## PrSbO$_{3}$ (Pnma), (100) face
ML-r²SCAN results
remark: 4f levels left out
ionization potential: 5.4 eV

## potassium platinum arsenide K$_{4}$PtAs$_{2}$ (R$\bar{3}$m), (01$\bar{1}$5) face
ML-r2SCAN+rVV10 results
ionization potential: 2.5 eV